Estimates, from a fitted model

ML-estimated heat conductivity [W/mK]
ReO4: 3.54
LiSe: 1.60
Cu3NbS3.23Se0.77: 2.92
Ti2ErCsO6: 1.62
NbYb3O7: 1.59
Ba0.74Sr0.26F2: 3.13
Cd3LuKS3O14: 1.45
CoFeO2: 7.6
GePbS2: 0.84
NbSm3O7 [Fm-3m, cubic]: 0.97
ZrMnSe3: 1.57
Y0.2Dy0.8P [Fm-3m, cubic]: 4.12
K2PNO2: 1.54
V5Te4: 3.41
Li2CsAs2F13: 1.32
TiTe5: 5.9
TiCuSe2: 1.53
AgRbBr2: 0.51
Na3Zr: 42.2
NaGdTe2O8: 2.58
Au12Fe4La: 14.0
CsAg2Br3 [Pnma]: 0.159
ScCsS2: 1.78
SnCrTe3: 1.20